Compound, Symmetry, System, Theory, Remark, Result
"In0.3125Al0.4375Ga0.25N/In0.1875Al0.625Ga0.1875N interface, pseudomorphic on GaN(10−10)", -, -, ML-HSE06 + SOC, this method failed a lab check, conduction band lineup (In0.1875Al0.625Ga0.1875N measured from In0.3125Al0.4375Ga0.25N) 0.49 eV
CdTm2, "Pnma, no. 62", (110) facet, ML-r2SCAN+rVV10, -, WF 3.59 eV
CrF8Li2, "C2/m, no. 12", -, ML-r²SCAN, -, E_form -2.55 eV/atom
C2InO6Sm, "Pnn2, no. 34", -, ML-HSE, 4f levels left out, predicted E_gap 4.39 eV
monolayer SnS on Rh(100), -, -, ML-r2SCAN+rVV10, -, work per unit area to rigidly separate the interface 3.02 J/m2
Se3SiTe3Y8, "R-3m, no. 166", "neutral tellurium monovacancy, Te-rich growth conditions", ML-r2SCAN+rVV10, -, defect formation energy 4.13 eV
Ag7F48FeSrV7, "C2/m, no. 12", -, ML-r²SCAN, -, hole effective mass 6.2 m_0
YPtSn, P-62m, -, ML-r²SCAN, -, plasma frequency ωp 3.03 eV
CsSTe, "Pbcn, no. 60", -, ML-r²SCAN, -, ε∞ (r2SCAN) 4.73
Pd5Sr, P-3m1, -, ML-r²SCAN, -, plasma frequency ωp 3.53 eV
gurimite (barium orthovanadate), -, chlorine dopant on an oxygen site, ML-r2SCAN with HSE06 band edges, further charges may be stable, (1+/0) thermodynamic transition level above the valence band edge 3.48 eV
HgMgIn2Ga2Sn2As2P6, P1, -, ML-r²SCAN, -, ε∞ (r2SCAN) 10.8
"LaAl0.25Y0.75O3/SrZrO3 interface, pseudomorphic on GdScO3(001)", -, -, an ML model of a dielectric-dependent hybrid + SOC, this method failed a lab check, valence band lineup (LaAl0.25Y0.75O3 measured from SrZrO3) 0.57 eV
"In0.4375Ga0.5625As0.4375Sb0.5625/HgMgSe (Hg fraction 0.625) interface, pseudomorphic on InP(001)", -, -, ML-HSE06 + SOC, this method failed a lab check, valence band lineup (In0.4375Ga0.5625As0.4375Sb0.5625 measured from Hg0.625Mg0.375Se) 1.12 eV
Cu (111) on top of Li2O (110), -, -, ML-r2SCAN+rVV10 with HSE06 band edges, -, n-type SBH 3.66 eV
AlGaI3Tl, "P21/m, no. 11", (013) facet, ML-r2SCAN+rVV10, -, surface energy 0.22 J/m2
ordered Mg0.4Cd0.6Te, "Cmc21, no. 36", temperature: 300, ML-r²SCAN, -, direction-averaged phonon thermal conductivity of the isotopically pure crystal at room temperature from the Boltzmann transport equation with r2SCAN 3.3 W/m-K
amorphous Ca0.6Ge0.4O1.4/GaN gate stack, -, -, ML-r2SCAN with hybrid band edges, a learned potential made the glass; this method failed a lab check, conduction band discontinuity (Ca0.6Ge0.4O1.4 relative to GaN) 1.31 eV
amorphous ZrO2–Rh interface, -, -, ML-r²SCAN, a learned potential made the glass; this method failed a lab check, effective workfunction Φ_eff 4.76 eV
glassy Ti19Pb11.5Zr6.7O62.8, -, -, ML-r2SCAN+rVV10, a learned potential made the glass, formation energy -2.93 eV/atom
Pd2ZrGa, Pmmn, (021) surface, ML-DFT-LDA, -, surface energy 1.87 J/m2
Ca4NiPb3, "P4/mmm, no. 123", -, ML-r²SCAN, -, E_form -0.48 eV/atom
PdRhSr6, "C2221, no. 20", -, ML-r2SCAN+rVV10, -, E_form -0.23 eV/atom
germanium selenide, "Pnma, no. 62", manganese dopant on a germanium site, ML-DD-RSH-CAM, further charges may be stable, (0/1-) thermodynamic transition level above the valence band edge 1.06 eV